# Properties predicted by machine learning for known or invented materials (not simulated directly)

BiRh<sub>3</sub>O<sub>6</sub> in Pc, no. 7; ML-DFT-r2SCAN; cohesive energy per atom: 4.57 eV/atom
Ba<sub>4</sub>MnFeCoSbO<sub>11</sub>F in P4<sub>2</sub>/mmc, no. 131; ML-DFT-r2SCAN; cohesive energy per atom: 5.23 eV/atom